ML-r²SCAN+rVV10 gives amorphous SiBN:H (39 at.% Si, 20 at.% B, 22 at.% N and 19 at.% H, 2.264 g/cm3) (remark: a learned potential made the glass) a formation energy of -0.3 eV/atom.
ML-r²SCAN+rVV10 gives amorphous Ti27.6Sr3.8Ta2.7O65.9 (remark: a learned potential made the glass) a formation energy of -3.3 eV/atom.
ML-r²SCAN+rVV10 gives amorphous Sn16.8Si9.3In5Zn4.6O64.3 (remark: a learned potential made the glass) a formation energy of -2.0 eV/atom.
ML-r²SCAN+rVV10 predicts that amorphous Ta21.1La10.4O68.5 (remark: a learned potential made the glass) has a formation energy of -3.3 eV/atom.
ML-r²SCAN+rVV10 gives amorphous Ti16B13.9P4.9O65.2 (remark: a learned potential made the glass) a formation energy of -2.9 eV/atom.
ML-r²SCAN+rVV10 predicts that amorphous Ga31.7Si6.9O61.4 (remark: a learned potential made the glass) has a formation energy of -2.2 eV/atom.
ML-r²SCAN+rVV10 gives amorphous Al73La27 oxynitride with 33% N (remark: a learned potential made the glass) a formation energy of -2.7 eV/atom.
ML-r²SCAN+rVV10 gives amorphous LaSbPS (atomic ratio La:Sb:P:S = 26:9:25:40) (remark: a learned potential made the glass) a formation energy of -1.2 eV/atom.
ML-r²SCAN+rVV10 predicts that amorphous SiNOH (atomic ratio Si:N:O:H = 51:7:16:26, 2.115 g/cm3) (remark: a learned potential made the glass) has a formation energy of -0.6 eV/atom.
ML-r²SCAN+rVV10 gives amorphous SnGeTe (atomic ratio Sn:Ge:Te = 4:29:67) (remark: a learned potential made the glass) a formation energy of 0.1 eV/atom.
ML-r²SCAN+rVV10 predicts that amorphous Hf51Ti45Si4 oxide (remark: a learned potential made the glass) has a formation energy of -3.5 eV/atom.
ML-DFT (r2SCAN) gives amorphous WZrFe (atomic ratio W:Zr:Fe = 64:18:18) (remark: a learned potential made the glass) a formation energy of 0.3 eV/atom.
ML-r²SCAN+rVV10 predicts that amorphous Zn35.3La6.6Y2.8Al2.4O52.9 (remark: a learned potential made the glass) has a formation energy of -2.2 eV/atom.
ML-r²SCAN+rVV10 gives amorphous Si60S40 (remark: a learned potential made the glass) a formation energy of -0.3 eV/atom.
ML-r²SCAN+rVV10 gives amorphous Si50Zr43Ba7 oxide (remark: a learned potential made the glass) a formation energy of -3.3 eV/atom.
ML-r²SCAN+rVV10 predicts that amorphous W14.3Si10Ge4.3O71.4 (remark: a learned potential made the glass) has a formation energy of -2.4 eV/atom.